Estimates for ideal, clean interfaces

| formula | method | ideal work of separation [J/m2] |
|---|---|---|
| cubic LaPt2(100) on top of hexagonal Zr(0001) | ML-predicted r2SCAN+rVV10 | 3.57 |